Values estimated by a neural network (not calculations).

Compound	Space group	Theory	Longitudinal sound velocity [km s⁻¹]
Gd2NiFeO5	P21/c	ML-r²SCAN+U	5.42
BaMg2ZnIn	I4mm	ML-r2SCAN	3.71
Ti15Bi14BN9	P3m1	ML-r2SCAN	3.39
Sn5S7	C2/m	ML-r²SCAN+rVV10	3.53